Estimates, from a fitted model

# ML-estimated formation enthalpy [eV/atom]; ML-estimated total thermal conductivity [W/(m K)]
OsW₂, 0.04 23.7
AsZr₂, -1.06 10.9
Ti₀.₈₅Hf₀.₁₅B₁.₉₇, -1.08 93
FeW₂, 0.08 16.1
B₅BeNdO₁₀, -2.95 4.43
LaSi2ClO5, -3.29 3.19
B₃Dy₄O₁₂Yb, -3.55 3.78
Co3IF5, -1.98 3.01